{"formula": "Pnma YScO3(001)/Cmcm Ta3N5(110) junction", "xc": "ML-r2SCAN+rVV10 with HSE06 band edges", "valence band lineup (film measured from the substrate) [eV]": -1.5}
{"formula": "Fm-3m Li2Se(110)/R-3m Sb2Te2Se(0001) junction", "xc": "ML-r2SCAN+rVV10 with HSE06 band edges", "valence band lineup (film measured from the substrate) [eV]": -0.9}
{"formula": "I4_1/amd In2S3(001)/Cmc2_1 HfGeTe4(010) junction", "xc": "ML-r2SCAN+rVV10 with HSE06 band edges", "valence band lineup (film measured from the substrate) [eV]": -1.5}
{"formula": "P-3m1 HfS2(0001)/Pbam Pb3O4(110) junction", "xc": "ML-r2SCAN+rVV10 with HSE06 band edges", "valence band lineup (film measured from the substrate) [eV]": -0.9}
{"formula": "P6_3/mmc AgAlO2(10-10)/Fd-3m Si(111) junction", "xc": "ML-r2SCAN+rVV10 with HSE06 band edges", "valence band lineup (film measured from the substrate) [eV]": -1.7}
{"formula": "P42/mnm Bi2MgO6(101) on P21 Te2O5(001)", "xc": "ML-r2SCAN+rVV10 with HSE06 band edges", "valence band lineup (film measured from the substrate) [eV]": 0.1}
{"formula": "F-43m BAs(111)B on P-31m CdAs2O6(10-10)", "xc": "ML-r2SCAN+rVV10 with HSE06 band edges", "valence band lineup (film measured from the substrate) [eV]": 3.8}
{"formula": "P4_32_12 ZnP2(001)/F-43m ScNiSb(110) junction", "xc": "ML-r2SCAN+rVV10 with HSE06 band edges", "valence band lineup (film measured from the substrate) [eV]": -1.2}
{"formula": "Pnnm In4Se3(100)/Pnma SrCaSn(001) junction", "xc": "ML-r2SCAN+rVV10 with HSE06 band edges", "valence band lineup (film measured from the substrate) [eV]": -0.8}
{"formula": "P-3m1 Ge2Sb2Te5(0001) on R-3m NaTmS2(10-14)", "xc": "ML-r2SCAN+rVV10 with HSE06 band edges", "remark": "4f levels left out", "valence band lineup (film measured from the substrate) [eV]": 1.1}
{"formula": "P2/c YTaO4(11-1)/P6_3mc GaN(10-10) junction", "xc": "ML-r2SCAN+rVV10 with HSE06 band edges", "valence band lineup (film measured from the substrate) [eV]": -1.9}
{"formula": "Pnma SrCaGe(001)/Pnma BiCuS2(100) junction, lattice match 2", "xc": "ML-r2SCAN+rVV10 with HSE06 band edges", "valence band lineup (film measured from the substrate) [eV]": 0.8}